Estimates for ideal, clean interfaces

| crystal | functional | remark | work of separation [J m-2] |
|---|---|---|---|
| NaAlF4 (010) (Cmcm)/Sb2TeSe2 (0001) (R3m) | estimated r2SCAN+rVV10 | - | 0.22 |
| MoSi2 (110) (I4/mmm)/ZnSe (111)B (F-43m) | estimated r2SCAN+rVV10 | this method failed a lab check: work of separation | 1.17 |
| GaP (111)B (F-43m)/Na2O (111) (Fm-3m) | estimated r2SCAN+rVV10 | - | 1.27 |
| CuAl (001) (C2/m)/MoN (10-10) (P63mc) | estimated r2SCAN+rVV10 | - | 2.95 |
| CuAl (10-1) (C2/m)/CoAl (100) (Pm-3m) | estimated r2SCAN+rVV10 | - | 5.34 |
| CoSn2 (110) (I4/mcm)/TiSi2 (001) (Cmcm) | estimated r2SCAN+rVV10 | - | 2.04 |
| LiAlO2 (100) (γ-LiAlO2 structure)/Pb (111) interface | estimated r2SCAN+rVV10 | this method failed a lab check: a work of adhesion's change between two substrates | 0.35 |
| Pnma HfSi(110) on R-3m TlErS2(0001) | estimated r2SCAN+rVV10 | this method failed a lab check: work of separation | 0.76 |